A fitted model's guesses for known or invented materials (not calculations):

When the HgxCd1−xS (x = 0.5)–InP heterointerface on a (001) InP substrate is calculated with ML-HSE06 + spin-orbit coupling (remark: this method failed a lab check), the band offset CBM(InP) − CBM(Hg0.5Cd0.5S) is 0.67 eV.
We ran ML-HSE06 + spin-orbit coupling on In0.25Ga0.75As0.6875Sb0.3125/In0.75Al0.25P on GaSb(110) (remark: this method failed a lab check) and found that its band offset CBM(In0.75Al0.25P) − CBM(In0.25Ga0.75As0.6875Sb0.3125) is 0.38 eV.
We ran ML-HSE06 + spin-orbit coupling on the HgxZn1−xTe (x = 0.625)–CdTe heterointerface on a (001) Cd0.375Mg0.625Te substrate (remark: this method failed a lab check) and found that its band offset CBM(CdTe) − CBM(Hg0.625Zn0.375Te) is 0.63 eV.
We ran ML-HSE06 + spin-orbit coupling on the AlAs1−xSbx (x = 0.375)–In0.5625Al0.4375As0.9375Sb0.0625 heterointerface on a (001) InP substrate (remark: this method failed a lab check) and found that its band offset CBM(In0.5625Al0.4375As0.9375Sb0.0625) − CBM(AlAs0.625Sb0.375) is -0.43 eV.
When the GaSb–GaAs heterointerface on a (110) InP substrate is calculated with ML-HSE06 + spin-orbit coupling (remark: this method failed a lab check), the band offset CBM(GaAs) − CBM(GaSb) is -0.61 eV.
When In0.1875Ga0.8125As/In0.1875Al0.3125Ga0.5As0.8125Sb0.1875 on In0.0625Al0.9375P(001) is calculated with ML-HSE06 + spin-orbit coupling (remark: this method failed a lab check), the band offset CBM(In0.1875Al0.3125Ga0.5As0.8125Sb0.1875) − CBM(In0.1875Ga0.8125As) is 0.12 eV.
When the GaAs1−xSbx (x = 0.625)–In0.3125Al0.6875As0.75P0.25 heterointerface on a (001) InP substrate is calculated with ML-HSE06 + spin-orbit coupling (remark: this method failed a lab check), the band offset CBM(In0.3125Al0.6875As0.75P0.25) − CBM(GaAs0.375Sb0.625) is 0.21 eV.
When the GaAs–In0.25Al0.6875Ga0.0625As heterointerface on a (001) InP substrate is calculated with ML-HSE06 + spin-orbit coupling (remark: this method failed a lab check), the band offset CBM(In0.25Al0.6875Ga0.0625As) − CBM(GaAs) is 0.55 eV.
We ran ML-HSE06 + spin-orbit coupling on the InxGa1−xSb (x = 0.1875)–InAs heterointerface on a (001) GaSb substrate (remark: this method failed a lab check) and found that its band offset CBM(InAs) − CBM(In0.1875Ga0.8125Sb) is -0.80 eV.
When the InxGa1−xAs (x = 0.6875)–In0.125Al0.125Ga0.75As heterointerface on a (001) GaAs substrate is calculated with ML-HSE06 + spin-orbit coupling (remark: this method failed a lab check), the band offset CBM(In0.125Al0.125Ga0.75As) − CBM(In0.6875Ga0.3125As) is 0.49 eV.
When the In0.8125Al0.1875As0.0625P0.9375–In0.375Ga0.625As0.3125P0.6875 heterointerface on a (110) AlAs0.625Sb0.375 substrate is calculated with ML-HSE06 + spin-orbit coupling (remark: this method failed a lab check), the band offset CBM(In0.375Ga0.625As0.3125P0.6875) − CBM(In0.8125Al0.1875As0.0625P0.9375) is -0.27 eV.
When the GaAs–AlAs1−xSbx (x = 0.1875) heterointerface on a (001) InP substrate is calculated with ML-HSE06 + spin-orbit coupling (remark: this method failed a lab check), the band offset CBM(AlAs0.8125Sb0.1875) − CBM(GaAs) is 0.42 eV.
When the InxGa1−xP (x = 0.875)–InxAl1−xAs (x = 0.3125) heterointerface on a (001) InP substrate is calculated with ML-HSE06 + spin-orbit coupling (remark: this method failed a lab check), the band offset CBM(In0.3125Al0.6875As) − CBM(In0.875Ga0.125P) is 0.48 eV.
When the GaAs1−xSbx (x = 0.4375)–In0.0625Al0.75Ga0.1875As heterointerface on a (110) AlAs0.125P0.875 substrate is calculated with ML-HSE06 + spin-orbit coupling (remark: this method failed a lab check), the band offset CBM(In0.0625Al0.75Ga0.1875As) − CBM(GaAs0.5625Sb0.4375) is -0.02 eV.
When the In0.25Ga0.75As0.3125P0.6875–Al0.6875Ga0.3125As0.3125Sb0.6875 heterointerface on a (001) Zn0.5Cd0.5Se substrate is calculated with ML-HSE06 + spin-orbit coupling (remark: this method failed a lab check), the band offset CBM(Al0.6875Ga0.3125As0.3125Sb0.6875) − CBM(In0.25Ga0.75As0.3125P0.6875) is 0.52 eV.
When the ZnxHg1−xTe (x = 0.625)–In0.25Al0.625Ga0.125As heterointerface on a (001) ZnTe substrate is calculated with ML-HSE06 + spin-orbit coupling (remark: this method failed a lab check), the band offset CBM(In0.25Al0.625Ga0.125As) − CBM(Zn0.625Hg0.375Te) is -0.04 eV.